# ML estimates

ML-r²SCAN+rVV10 run on Sb25As18Ge5Se52 glass (remark: a learned potential made the glass) finished: mass density ρm = 4.93 g/cm3
ML-r²SCAN+rVV10 run on amorphous Se53Ga27Ag20 oxide (remark: a learned potential made the glass) finished: mass density ρm = 4.88 g/cm3
ML-r²SCAN+rVV10 run on 65.8HfO2–24.2Al2O3–10.1La2O3 glass (mol%) (remark: a learned potential made the glass) finished: mass density ρm = 7.07 g/cm3
ML-r²SCAN+rVV10 run on 58.7Ta2O5–41.3ZnO glass (mol%) (remark: a learned potential made the glass) finished: mass density ρm = 7.40 g/cm3
ML-r²SCAN+rVV10 run on 37Lu2O3–49.3GeO2–13.7CaO glass (mol%) (remark: a learned potential made the glass) finished: mass density ρm = 6.99 g/cm3
ML-r²SCAN+rVV10 run on 40.7PbO–39.6TeO2–9.9Bi2O3–9.9BaO glass (mol%) (remark: a learned potential made the glass) finished: mass density ρm = 7.02 g/cm3
ML-r²SCAN+rVV10 run on 58.7Ta2O5–24.8Ga2O3–16.5WO3 glass (mol%) (remark: a learned potential made the glass) finished: mass density ρm = 6.71 g/cm3
ML-r²SCAN+rVV10 run on 89.5SiO2–10.5Ta2O5 glass (mol%) (remark: a learned potential made the glass) finished: mass density ρm = 3.25 g/cm3
ML-r²SCAN+rVV10 run on 60Ta2O5–35.2TiO2–4.8SiO2 glass (mol%) (remark: a learned potential made the glass) finished: mass density ρm = 6.75 g/cm3
ML-r²SCAN+rVV10 run on As20Te45Se35 glass (remark: a learned potential made the glass) finished: mass density ρm = 5.10 g/cm3
ML-r²SCAN+rVV10 run on La0.81P0.19O1.403N0.191 glass (remark: a learned potential made the glass) finished: mass density ρm = 5.81 g/cm3
ML-r²SCAN+rVV10 run on 59.3SnO2–23.5Al2O3–17.3WO3 glass (mol%) (remark: a learned potential made the glass) finished: mass density ρm = 5.66 g/cm3
ML-r²SCAN+rVV10 run on 69Ga2O3–31Ta2O5 glass (mol%) (remark: a learned potential made the glass) finished: mass density ρm = 6.12 g/cm3
ML-r²SCAN+rVV10 run on amorphous Al50Si23Ge14Ta13 oxide (remark: a learned potential made the glass) finished: mass density ρm = 3.83 g/cm3
ML-r²SCAN+rVV10 run on 52.8SnO2–34.8ZnO–7.3Ga2O3–5.1Al2O3 glass (mol%) (remark: a learned potential made the glass) finished: mass density ρm = 5.96 g/cm3
ML-r2SCAN meta-GGA run on amorphous Zr64Si21B12Hf3 (remark: a learned potential made the glass) finished: mass density ρm = 6.12 g/cm3
ML-r²SCAN+rVV10 run on La0.79Y0.21O0.83N0.447 glass (remark: a learned potential made the glass) finished: mass density ρm = 5.86 g/cm3
ML-r²SCAN+rVV10 run on Ta0.65Mg0.31Al0.04O0.798N0.798 glass (remark: a learned potential made the glass) finished: mass density ρm = 7.61 g/cm3
ML-r2SCAN meta-GGA run on amorphous Ni61Co19Ta12Mo8 (remark: a learned potential made the glass) finished: mass density ρm = 10.69 g/cm3
ML-r2SCAN meta-GGA run on glassy Co78Ta22 (remark: a learned potential made the glass) finished: mass density ρm = 11.58 g/cm3
ML-r²SCAN+rVV10 run on 52.9HfO2–14.9Al2O3–21.8GeO2–10.3ZrO2 glass (mol%) (remark: a learned potential made the glass) finished: mass density ρm = 6.78 g/cm3
ML-r²SCAN+rVV10 run on 35.1B2O3–32.4TeO2–32.4SiO2 glass (mol%) (remark: a learned potential made the glass) finished: mass density ρm = 3.16 g/cm3
ML-r²SCAN+rVV10 run on Bi28S32Te40 glass (remark: a learned potential made the glass) finished: mass density ρm = 5.59 g/cm3
ML-r²SCAN+rVV10 run on amorphous Sb19Ge15Se66 (remark: a learned potential made the glass) finished: mass density ρm = 4.65 g/cm3